Approximate values: calculated results with some random noise added.

The conduction band offset ΔEc (positive if lower in InP) obtained with approximate HSE06 + spin-orbit coupling for InP/In0.5625Ga0.4375As0.75P0.25 on InP(001) is about -0.2 eV.
We consider Si/Si₀.₅₃₁₂₅Ge₀.₄₃₇₅Sn₀.₀₃₁₂₅, pseudomorphic on Si(001), for which the approximate HSE06 + spin-orbit coupling conduction band offset ΔEc (positive if lower in Si) is 0.01 eV.
The conduction band offset ΔEc (positive if lower in In₀.₃₇₅Al₀.₄₃₇₅Ga₀.₁₈₇₅As) for In₀.₃₇₅Al₀.₄₃₇₅Ga₀.₁₈₇₅As/In₀.₁₂₅Ga₀.₈₇₅As₀.₈₁₂₅Sb₀.₁₈₇₅, pseudomorphic on InP(001), according to approximate HSE06 + spin-orbit coupling, is -0.45 eV.
If approximate dielectric-dependent hybrid + spin-orbit coupling is used for YLuO₃/K₀.₅Na₀.₅NbO₃, pseudomorphic on GdScO₃(001) (remark: this method failed a lab check: barrier for electrons), the resulting conduction band offset ΔEc (positive if lower in YLuO₃) is about -3.6 eV.
Evaluating the conduction band offset ΔEc (positive if lower in Si₀.₉₃₇₅Ge₀.₀₃₁₂₅Sn₀.₀₃₁₂₅) for Si₀.₉₃₇₅Ge₀.₀₃₁₂₅Sn₀.₀₃₁₂₅/Si₀.₇₁₈₇₅Ge₀.₁₅₆₂₅Sn₀.₁₂₅, pseudomorphic on Si₀.₅Ge₀.₅(001) with approximate HSE06 + spin-orbit coupling gives about 0.36 eV.
For β-(Al₀.₆₂₅Ga₀.₃₇₅)₂O₃/β-Al₀.₇₅In₀.₂₅GaO₃, pseudomorphic on β-Al₀.₇₅In₀.₂₅GaO₃(010), approximate dielectric-dependent hybrid + spin-orbit coupling gives the conduction band offset ΔEc (positive if lower in β-Al₁.₂₅Ga₀.₇₅O₃) as -0.5 eV.
